Estimates, from a fitted model

Table. ML-estimated fundamental band gap [electron volts].
P63mc Al0.9Mn0.1N: 5.06
In2Te2.09Se0.91: 1.11
BaSe0.8Te0.2: 3.25
BeRh2O4: 2.17
BS0.03N0.97: 5.64
Cs2Hf0.97Zr0.03Cl6: 5.37
NbTl3Se2S2: 1.89
Gd1.99Sm0.01O2S: 4.64
RbSe: 1.89
H0.05Pt0.2Pd0.8P2: 0.47
BaIn2S6Si: 3.10
HoRh2O4F: 1.90
Ca0.9Pd0.1WO4: 3.32
Ni0.77Fe0.23O: 3.17
Ba3CdSi4SO15: 5.46
Ge0.56Pb0.44Se: 0.80
C2/m Ga1.9Al0.1O3: 4.97
Pnma BiOBr0.06Cl0.94: 3.25
RbCd4Ga5Te12: 1.60
P21/c RbGa2AgSe4: 1.87
La0.99Pr0.01Cl3: 6.89
Cs2CuBr0.85Cl3.15: 1.96
Ca5Sb3H: 1.05
Ba2GdGaS5: 3.17